Estimated by a model fitted to DFT

cubic boron nitride (100) grown on Rb2Se3 (010) by ML-r2SCAN+rVV10 -> separation work 0.9 J m⁻²
rhenium (10-10) grown on SrPd5 (10-10) by ML-r2SCAN+rVV10 -> separation work 4.4 J m⁻²